# Properties predicted by machine learning for known or invented materials (not simulated directly)

With ML-DFT-r2SCAN, we obtain for SrZnPd$_5$Bi$_2$ (space group No. 123) a daylight through a 10 nm film of 27.5 %.
With ML-DFT-r2SCAN, we obtain for NaO$_2$ (sodium superoxide) (space group No. 124) a daylight through a 10 nm film of 97 %.
Calculations on La$_3$Al$_3$Ge$_2$ (space group No. 63) with ML-DFT-r2SCAN yield a daylight through a 10 nm film of 27.5 %.
With ML-DFT-r2SCAN, we obtain for Ba$_4$Mg$_6$Cd$_3$Ag$_{21}$Sb$_6$P (space group No. 119) a daylight through a 10 nm film of 26.0 %.
With ML-DFT-r2SCAN, we obtain for Mg$_5$Al$_2$ (space group No. 166) a daylight through a 10 nm film of 13.8 %.
With ML-DFT-r2SCAN, we obtain for SrCaCuSi$_3$ (space group No. 69) a daylight through a 10 nm film of 29.4 %.
With ML-DFT-r2SCAN, we obtain for SrCuSe$_2$S$_4$ (space group No. 121) a daylight through a 10 nm film of 62.2 %.
With ML-DFT-r2SCAN, we obtain for NaAl$_4$Cu$_7$Pb$_4$ (space group No. 12) a daylight through a 10 nm film of 18.1 %.
Calculations on PdPtCu (space group No. 156) with ML-DFT-r2SCAN yield a daylight through a 10 nm film of 23.9 %.
Calculations on GdAg$_2$Zn (space group No. 225) with ML-DFT-r2SCAN yield a daylight through a 10 nm film of 42.6 %.
With ML-DFT-r2SCAN, we obtain for Y$_2$Rh$_2$Mg (space group No. 71) a daylight through a 10 nm film of 30.1 %.
Calculations on MgWCo$_2$ (space group No. 62) with ML-DFT-r2SCAN yield a daylight through a 10 nm film of 16.0 %.